| formula | theory | remark | electron injection barrier [eV] |
|---|---|---|---|
| monolayer TiS3 on a VSe2 electrode | ML-r²SCAN+rVV10 with HSE06 band edges | this method failed a lab check | 0.5 |
| monolayer BiOBr on a Ti2CCl2 electrode | ML-r²SCAN+rVV10 with HSE06 band edges | this method failed a lab check | -0.1 |
| monolayer MoTe2 on a Pt3Sn(111) electrode | ML-r²SCAN+rVV10 with HSE06 band edges | this method failed a lab check | 0.7 |
| monolayer PtS2 on an Al(111) electrode | ML-r²SCAN+rVV10 with HSE06 band edges | this method failed a lab check | 1.0 |
| monolayer WSi2N4 on a Rh(110) electrode | ML-r²SCAN+rVV10 with HSE06 band edges | this method failed a lab check | 0.7 |
| monolayer antimonene on an Ag(111) electrode | ML-r²SCAN+rVV10 with HSE06 band edges | this method failed a lab check | 0.6 |
| monolayer BiOBr on Ta(100) | ML-r²SCAN+rVV10 with HSE06 band edges | this method failed a lab check | -0.7 |
| monolayer h-BN on a Pt3Sn(111) electrode | ML-r²SCAN+rVV10 with HSE06 band edges | this method failed a lab check | 3.6 |
| monolayer WSi2N4 on TaN(110) | ML-r²SCAN+rVV10 with HSE06 band edges | this method failed a lab check | 0.5 |
| monolayer ZrS3 on a Hf(0001) electrode | ML-r²SCAN+rVV10 with HSE06 band edges | this method failed a lab check | 0.0 |
| monolayer MoS2 on In(101) | ML-r²SCAN+rVV10 with HSE06 band edges | this method failed a lab check | 0.2 |
| monolayer HfS2 on an As(01-12) electrode | ML-r²SCAN+rVV10 with HSE06 band edges | this method failed a lab check | 0.3 |
| monolayer GaSe on Y(10-10) | ML-r²SCAN+rVV10 with HSE06 band edges | this method failed a lab check | 1.7 |
| monolayer MoS2 on NiAl(110) | ML-r²SCAN+rVV10 with HSE06 band edges | this method failed a lab check | 0.6 |
| monolayer GaS on an AuAl2(111) electrode | ML-r²SCAN+rVV10 with HSE06 band edges | this method failed a lab check | 0.6 |
| monolayer PtS2 on a TiC(100) electrode | ML-r²SCAN+rVV10 with HSE06 band edges | this method failed a lab check | 0.7 |